Approximate values from a learned model for real and hypothetical materials (not simulated directly)

- Cs8HBr3Cl4 [R-3m]: ML-r2SCAN with spin–orbit coupling r2SCAN band gap with spin-orbit coupling 3.58 eV
- ordered IrI1.5Cl1.5 [P-62m]: ML-r2SCAN with spin–orbit coupling r2SCAN band gap with spin-orbit coupling 1.06 eV
- C9H12N4O3 [P-1]: ML-r2SCAN with spin–orbit coupling r2SCAN band gap with spin-orbit coupling 3.14 eV
- C5H9N9O2S [P-1]: ML-r2SCAN with spin–orbit coupling r2SCAN band gap with spin-orbit coupling 2.91 eV
- RbPbIO6 [P6_322]: ML-r2SCAN with spin–orbit coupling r2SCAN band gap with spin-orbit coupling 2.00 eV
- C9H7BrN2O4 [P2_1]: ML-r2SCAN with spin–orbit coupling r2SCAN band gap with spin-orbit coupling 2.35 eV
- Rb3Er2(AlO3)3 [Pna2_1]: ML-r2SCAN with spin–orbit coupling (remark: 4f levels left out) r2SCAN band gap with spin-orbit coupling 4.43 eV
- CeNCl [I2_12_12_1]: ML-r2SCAN with spin–orbit coupling r2SCAN band gap with spin-orbit coupling 1.33 eV
- Mg2Sc2Te5 [C2/c]: ML-r2SCAN with spin–orbit coupling r2SCAN band gap with spin-orbit coupling 0.61 eV
- Li8Bi2PtO10 [C2/m]: ML-r2SCAN with spin–orbit coupling r2SCAN band gap with spin-orbit coupling 1.28 eV
- ordered Na0.5Cs0.5GeCl3 [R3]: ML-r2SCAN with spin–orbit coupling r2SCAN band gap with spin-orbit coupling 3.04 eV
- Fr2CeI4Cl2 [C2/m]: ML-r2SCAN with spin–orbit coupling r2SCAN band gap with spin-orbit coupling 0.76 eV
- NaTl3S2 [C2/m]: ML-r2SCAN with spin–orbit coupling r2SCAN band gap with spin-orbit coupling 1.07 eV
- BaCaMnO3 [Imm2]: ML-r2SCAN with spin–orbit coupling r2SCAN band gap with spin-orbit coupling 1.53 eV
- RhPS4 [P-1]: ML-r2SCAN with spin–orbit coupling r2SCAN band gap with spin-orbit coupling 1.38 eV
- TiP2Te6 [R3]: ML-r2SCAN with spin–orbit coupling r2SCAN band gap with spin-orbit coupling 0.74 eV